Crystal	Symmetry	Functional	Lowest photon energy with direct absorption coefficient α_dir ≥ 1 μm⁻¹ [eV]
Cs₃Am(PO₄)₂	P3̄m1	ML-r2SCAN shifted to the HSE06 gap	3.95
B7H6O4NiS2	P21/c	ML-r2SCAN+rVV10 shifted to the HSE06 gap	3.05
Cs₄Rb₄Na₄Bi₃P	P3̄m1	ML-r2SCAN+rVV10 shifted to the HSE06 gap	0.97
BiGaSe₃	Pnma	ML-r2SCAN+rVV10 shifted to the HSE06 gap	2.06
Ge₃Mo₂O₁₂	P4̄2₁m	ML-r2SCAN+rVV10 shifted to the HSE06 gap	3.85
KMgMoBr6	P-31c	ML-r2SCAN+U+rVV10 shifted to the HSE06 gap	3.85
Na₂PbSe₃	P3̄m1	ML-r2SCAN shifted to the HSE06 gap	1.13
Ba₂SnAsP	P2₁/m	ML-r2SCAN+rVV10 shifted to the HSE06 gap	0.90
C₁₂H₁₀MgCl₂N₆S₂	P2/c	ML-r2SCAN+rVV10 shifted to the HSE06 gap	3.05
KYP₂S₇	P2₁/c	ML-r2SCAN shifted to the HSE06 gap	3.80
C₁₄H₁₈InN₄O₁₄	P1̄	ML-r2SCAN+rVV10 shifted to the HSE06 gap	4.23
Mg₂SbVO₇	Cm	ML-r2SCAN shifted to the HSE06 gap	4.45
KRbUO₄	I4mm	ML-r2SCAN shifted to the HSE06 gap with spin–orbit coupling	4.10
BaCe₂NiS₅	I4/mcm	ML-r2SCAN shifted to the HSE06 gap	2.03
K₅CdCl₁₂	P1̄	ML-r2SCAN+rVV10 shifted to the HSE06 gap	2.76
Ag₂HgSiTe₂Se₂	C2	ML-r2SCAN+rVV10 shifted to the HSE06 gap	1.13
Rb8O3Br2	C2/m	ML-r2SCAN+rVV10 shifted to the HSE06 gap	2.08
Tl₂CuCeS₄	C2	ML-r2SCAN+rVV10 shifted to the HSE06 gap	1.54
Ba2PrRuO6	C2/m	ML-r2SCAN shifted to the HSE06 gap	2.90
CsW2O2(PO4)(P2O7)	P2/c	ML-r2SCAN+U shifted to the HSE06 gap	2.67
Gd₂Ta₉GaO₂₇	Pmc2₁	ML-r2SCAN shifted to the HSE06 gap	4.89
Ba₂O(O₂)	P4/nmm	ML-r2SCAN shifted to the HSE06 gap	3.83
BaLaMgAsO₆	P4₂/mmc	ML-r2SCAN shifted to the HSE06 gap	5.12
Ag₂In₂Te₃S	C2	ML-r2SCAN+rVV10 shifted to the HSE06 gap	1.17